Machine-learning estimates, not calculations

crystal & method & remark & work of separation [J/m²] \\
\hline
RbSmO2(10-11)/AgAlSe2(110) stack & estimated r2SCAN+rVV10 & - & 0.95 \\
W(110) bonded to layered boron nitride-structured BN(0001) & estimated r2SCAN+rVV10 & this method failed its lab check & 0.94 \\
PtCoO2(01-12)/TbZn(110) stack & estimated r2SCAN+rVV10 & - & 3.44 \\
Pnma NiSi(011) on Pmmn Cu3Al(001) & estimated r2SCAN+rVV10 & - & 2.81 \\
CoSn(0001)/Zr2Ni(110) stack & estimated r2SCAN+rVV10 & - & 4.72 \\
Ir(111) bonded to SrMoO3(110) & estimated r2SCAN+rVV10 & this method has passed no lab check, and failed one on pairs that react & 2.3 \\
hexagonal MoTe2(0001)/CaAgAs(0001) stack & estimated r2SCAN+rVV10 & - & 0.47 \\
Tl(10-10)/SiO2(100) (P4_12_12) stack & estimated r2SCAN+rVV10 & this method failed a lab check: work of separation & 1.39 \\
Mg2NF(001)/BaF2(110) stack & estimated r2SCAN+rVV10 & - & 0.73 \\
Ni(100)/V3Si(100) stack & estimated r2SCAN+rVV10 & - & 5.39 \\
YGe(010)/MoGe2(001) stack & estimated r2SCAN+rVV10 & - & 2.78 \\
Rh(111)/V5Si3(110) stack & estimated r2SCAN+rVV10 & - & 5.95 \\
Al5C3N(0001)/FeP2(101) stack & estimated r2SCAN+rVV10 & - & 1.27 \\
Zr2InN(0001)/Ta(110) stack & estimated r2SCAN+rVV10 & - & 4.24 \\
Ni3P(101)/Ta2Ni(110) stack & estimated r2SCAN+rVV10 & - & 4.87 \\
Li(110) bonded to B-terminated MgB2(0001) & estimated r2SCAN+rVV10 & this method has passed no lab check, and failed one on pairs that react & 4.25 \\
P4/mmm MnAl(001) on I4/mmm BaO2(001) & estimated r2SCAN+rVV10 & this method failed a lab check: work of separation & 3.95 \\
WB2(0001)/V(100) stack & estimated r2SCAN+rVV10 & - & 5.45 \\
Pm-3m FeNi3(100) on R-3c Fe2O3(10-11) & estimated r2SCAN+rVV10 & this method failed a lab check: work of separation & 2.28 \\
Fm-3m Co(111) on Fm-3m Rb2O(111) & estimated r2SCAN+rVV10 & this method failed a lab check: work of separation & 0.67 \\
V(111)/CaMg2Sb2(0001) stack & estimated r2SCAN+rVV10 & this method failed a lab check: work of separation & 2.11 \\
P63/mmc Sm(0001) on Fm-3m VH2(111) & estimated r2SCAN+rVV10 & - & 2.27 \\
CdTe(100)/ScPtSb(100) stack & estimated r2SCAN+rVV10 & - & 1.41 \\
PdCoO2(01-15)/ZrIr3(111) stack & estimated r2SCAN+rVV10 & - & 3.04 \\